Machine-learning estimates for real and hypothetical materials (not simulated directly)

ML-r²SCAN+rVV10 gives Mn3 Se8 Te1 in R-3m, No. 166 a bulk modulus B_0 of 34.1 GPa.
ML-r2SCAN gives the (01-12) surface of Cr1 O6 Os1 Sr2 in P-3m1, No. 164 (from the bulk band edges) an ionisation energy of 4.54 eV.
ML-HSE06+SOC gives the interface of In0.125Al0.8125Ga0.0625P with AlGaAs (87.5% Al) grown on GaAs(001) (remark: this method failed a lab check) a band offset CBM(Al0.875Ga0.125As) − CBM(In0.125Al0.8125Ga0.0625P) of 0.35 eV.
ML-r2SCAN gives crystalline Ni3Ir on amorphous ZrO2 with 2 O/nm² between them (remark: a learned potential made the glass) an unrelaxed W_sep of 2.01 J/m^2.